Rough figures, taken from calculations and perturbed at random.

Within approximate DFT-r2SCAN, the segregation energy (from the interior of In0.5Ga0.5P) for Be in place of Ga or In at the interface of In0.5Ga0.5P on GaAs(001) (1.56×10¹⁴ per cm²) comes to -0.3 eV.
The short answer is that the approximate DFT-HSE06 segregation energy (from the interior of Si0.25Ge0.75) for Cu as an interstitial at the interface of Ge on Si0.25Ge0.75(001) (1.59×10¹⁴ per cm²) (remark: another sort of site lies lower; the alloy is an ordered stand-in) is -0.01 eV.
In approximate DFT-HSE06, the segregation energy (from the interior of Ge) associated with interstitial Cu at the GaAs/Ge(110) interface (at a coverage of 1.46 × 10¹⁴ atoms cm⁻²) (remark: another sort of site lies lower) is 0.0 eV.
This section concerns the AlAs/GaAs(001) heterojunction with an interfacial Sb_As defect (at a coverage of 1.56 × 10¹⁴ atoms cm⁻²), whose segregation energy (from the interior of AlAs) in approximate DFT-r2SCAN is -0.28 eV.
We consider Al- or Ga-site Sc at the Al$_{0.25}$Ga$_{0.75}$As-on-GaAs(001) interface (at a coverage of 1.56 × 10¹⁴ atoms cm⁻²), for which the approximate DFT-HSE06 segregation energy (from the interior of GaAs) is -0.1 eV.
Q: What is the approximate DFT-HSE06 segregation energy (from the interior of InP) for Al- or In-site Sc at the In$_{0.5}$Al$_{0.5}$As-on-InP(001) interface (at a coverage of 1.43 × 10¹⁴ atoms cm⁻²)? A: about 0.08 eV.
Applied to Cd in place of Ga or In at the interface of In0.25Ga0.75As on GaAs(001) (1.56×10¹⁴ per cm²), approximate DFT-r2SCAN gives the segregation energy (from the interior of GaAs) as -0.26 eV.
Q: What is the approximate DFT-r2SCAN segregation energy (from the interior of Si0.5Ge0.5) for In incorporated on Ge or Si sites at the boundary between the Si$_{0.5}$Ge$_{0.5}$ layer and the underlying Si(110) (at a coverage of 1.19 × 10¹⁴ atoms cm⁻²) (remark: the alloy is an ordered stand-in)? A: about 0.00 eV.
For O_i at the Ge/Si$_{0.25}$Ge$_{0.75}$(001) heterointerface (at a coverage of 1.59 × 10¹⁴ atoms cm⁻²) (remark: the alloy is an ordered stand-in), the segregation energy (from the interior of Ge) expected from approximate DFT-r2SCAN is -1.78 eV.
For the segregation energy (from the interior of Al0.5Ga0.5As) for Al- or Ga-site Zn at the Al$_{0.5}$Ga$_{0.5}$As-on-GaAs(001) interface (at a coverage of 1.56 × 10¹⁴ atoms cm⁻²), the approximate DFT-r2SCAN value is -0.13 eV.
Turning to Ge in place of Al or Ga at the interface of AlAs on GaAs(001) (0.78×10¹⁴ per cm²), the approximate DFT-r2SCAN segregation energy (from the interior of AlAs) amounts to 0.00 eV.
The approximate DFT-HSE06 data give the segregation energy (from the interior of GaAs) for Al- or Ga-site Sc at the Al$_{0.5}$Ga$_{0.5}$As-on-GaAs(001) interface (at a coverage of 1.56 × 10¹⁴ atoms cm⁻²) as -0.08 eV.
Approximate DFT-r2SCAN | the In$_{0.25}$Ga$_{0.75}$As/GaAs(001) heterojunction with an interfacial Te_As defect (at a coverage of 1.56 × 10¹⁴ atoms cm⁻²) | segregation energy (from the interior of GaAs) | about -0.08 eV
At the approximate DFT-r2SCAN level, the segregation energy (from the interior of Si0.75Ge0.25) for Sb incorporated on Ge or Si sites at the boundary between the Si$_{0.75}$Ge$_{0.25}$ layer and the underlying Si(110) (at a coverage of 0.6 × 10¹⁴ atoms cm⁻²) (remark: the alloy is an ordered stand-in) is about 0.01 eV.
